* BaSi₂B₂O₈ in P-3, No. 147, temperature: 300: ML-r2SCAN r2SCAN-BTE orientationally averaged lattice thermal conductivity at room temperature in the isotopically pure limit 6 W/(m K)
* ScMgLiTe₃ in P-31m, No. 162: ML-r²SCAN+rVV10 r2SCAN-BTE orientationally averaged lattice thermal conductivity at room temperature in the isotopically pure limit 2.0 W/(m K)
* MoTaCa₂N₅ in Cmc2₁, No. 36, T = 300 K: ML-r2SCAN k_L (no isotope scattering) 4 W/(m K)
* VScMg₂O₆ in P2₁/c, No. 14, T = 300 K: ML-r2SCAN k_L (no isotope scattering) 3.2 W/(m K)
* CaCrO4 in P21/c: ML-r2SCAN r2SCAN-BTE orientationally averaged lattice thermal conductivity at room temperature in the isotopically pure limit 1.5 W/(m K)
* RhInOS2 in Pca21, at 300 K: ML-r2SCAN k_L (no isotope scattering) 10 W/(m K)
* YAcTeSeI₂ in C2/m, No. 12, temperature: 300: ML-r²SCAN+rVV10 r2SCAN-BTE orientationally averaged lattice thermal conductivity at room temperature in the isotopically pure limit 1.0 W/(m K)
* Ag2YAlO4 in I41md, at 300 K: ML-r2SCAN k_L (no isotope scattering) 4 W/(m K)
* CsBaRhH6 in F-43m, at 300 K: ML-r2SCAN k_L (no isotope scattering) 4 W/(m K)
* TlPd2S3 in P-3m1: ML-r2SCAN r2SCAN-BTE orientationally averaged lattice thermal conductivity at room temperature in the isotopically pure limit 1.7 W/(m K)
* Cr₂O₂ in P6₃/mmc, No. 194, T = 300 K: ML-r2SCAN k_L (no isotope scattering) 31 W/(m K)
* NbO₅As in P4/n, No. 85, T = 300 K: ML-r2SCAN k_L (no isotope scattering) 10 W/(m K)
* CrYSe₃ in P2₁/m, No. 11, T = 300 K: ML-r²SCAN+rVV10 k_L (no isotope scattering) 4 W/(m K)
* TiFe15P64 in C2, at 300 K: ML-r²SCAN+rVV10 k_L (no isotope scattering) 23 W/(m K)
* NiBa(PO4)2 in P21/m, at 300 K: ML-r²SCAN+U k_L (no isotope scattering) 2.8 W/(m K)
* MnSeO3 in Pnma: ML-r2SCAN r2SCAN-BTE orientationally averaged lattice thermal conductivity at room temperature in the isotopically pure limit 2.6 W/(m K)
* MoNa₄O₅ in P-1, No. 2, T = 300 K: ML-r2SCAN k_L (no isotope scattering) 2.4 W/(m K)
* La₂Ti₂Ge₄O₁₁ in P-4m2, No. 115, T = 300 K: ML-r²SCAN+U k_L (no isotope scattering) 2.8 W/(m K)
* LaAs3Ge3Se3S9 in R3c, temperature: 300: ML-r2SCAN r2SCAN-BTE orientationally averaged lattice thermal conductivity at room temperature in the isotopically pure limit 0.5 W/(m K)
* ZrMg₆S₈ in Fm-3m, No. 225: ML-r²SCAN+rVV10 r2SCAN-BTE orientationally averaged lattice thermal conductivity at room temperature in the isotopically pure limit 4 W/(m K)
* In₂MgSe₄ in Ibam, No. 72, T = 300 K: ML-r²SCAN+rVV10 k_L (no isotope scattering) 3.2 W/(m K)
* MnZnCa₂O₆ in P312, No. 149, T = 300 K: ML-r²SCAN+U k_L (no isotope scattering) 5 W/(m K)
* Ce₂SbS₅Br in P2₁/c, No. 14: ML-r²SCAN+rVV10 r2SCAN-BTE orientationally averaged lattice thermal conductivity at room temperature in the isotopically pure limit 1.0 W/(m K)
* ZnN₂F₂ in P-3m1, No. 164, T = 300 K: ML-r2SCAN k_L (no isotope scattering) 3.0 W/(m K)